Crystal; Symmetry; Functional; Direct absorption edge (α = 1 μm⁻¹) [eV]
TlHICl; Pm; ML-r2SCAN+rVV10 shifted to the HSE06 gap; 3.67
monoclinic CoMoNi2O6; P2/c, #13; ML-r2SCAN+U shifted to the HSE06 gap; 2.58
SrSbAs4; Pnc2; ML-r2SCAN+U shifted to the HSE06 gap; 0.74
monoclinic AgSnTe3Y; P2_1/m, #11; ML-r2SCAN shifted to the HSE06 gap+SOC; 1.36
orthorhombic ordered BaTe0.25Se0.75; Pmmm, #47; ML-r2SCAN+rVV10 shifted to the HSE06 gap; 2.78
monoclinic H3O2SSe3Y3; P2_1/c, #14; ML-r2SCAN shifted to the HSE06 gap; 3.27
orthorhombic AgLuSSrTe2; Cmcm, #63; ML-r2SCAN shifted to the HSE06 gap; 2.22
Rb3Ag3P2; R-3m; ML-r2SCAN+rVV10 shifted to the HSE06 gap; 2.06
triclinic Ag2Se6TeV2; P-1, #2; ML-r2SCAN shifted to the HSE06 gap; 1.00
orthorhombic F2La3O4Se2Ta; Pnma, #62; ML-r2SCAN shifted to the HSE06 gap; 3.25
trigonal F9MgNi2Rb3; P-3m1, #164; ML-r2SCAN+U+rVV10 shifted to the HSE06 gap; 6.77
monoclinic As2CaGa2; P2/m, #10; ML-r2SCAN shifted to the HSE06 gap; 1.22
tetragonal O7Rb2SrTa2; I4/mmm, #139; ML-r2SCAN shifted to the HSE06 gap; 4.78
trigonal F6KNaSe; P312, #149; ML-r2SCAN shifted to the HSE06 gap; 5.81
tetragonal HoLaO8P2; I-4m2, #119; ML-r2SCAN shifted to the HSE06 gap; 7.59
tetragonal CaN2Zr; P4_2/n, #86; ML-r2SCAN shifted to the HSE06 gap; 2.36